Machine-learning estimates for possibly hypothetical materials (not first-principles results):

We ran ML-r²SCAN+rVV10 on S5 Si1 Sr2 Zn1 [Cc] and found that its ΔEf is -1.6 eV per atom. We ran ML-r2SCAN meta-GGA on Sr3La9Ga16Co8 [Cmmm] and found that its ΔEf is -0.5 eV per atom. We ran ML-r²SCAN+rVV10 on Cs3 S11 Sb4 Ti1 Tl3 [P4/mnc] and found that its ΔEf is -0.8 eV per atom. When Gd1 In1 S2 [P6_3/mmc] is calculated with ML-r2SCAN meta-GGA, the ΔEf is -1.6 eV per atom. We ran ML-r²SCAN+rVV10 on La4Mn4Se5S5 [R-3m] and found that its ΔEf is -1.8 eV per atom. We ran ML-DFT (PBEsol) on In2 Mg3 Ti3 [Amm2] and found that its ΔEf is 0.0 eV per atom. We ran ML-r²SCAN+rVV10 on ZnBe4Se5 [P21] and found that its ΔEf is -0.9 eV per atom. We ran ML-r²SCAN+rVV10 on Ce1 Sb1 [Fm-3m] and found that its ΔEf is -1.3 eV per atom. We ran ML-r2SCAN meta-GGA on Ga2 Li4 Ni1 [R-3m] and found that its ΔEf is -0.3 eV per atom. We ran ML-r2SCAN meta-GGA on MnZn3Pt2Rh4Au2 [P-1] and found that its ΔEf is -0.3 eV per atom. We ran ML-r2SCAN meta-GGA on Al6 Cd2 Cu5 Sr2 Y3 [P4mm] and found that its ΔEf is -0.4 eV per atom. We ran ML-r²SCAN+rVV10 on K2 Pb2 Se3 [I2_13] and found that its ΔEf is -0.9 eV per atom.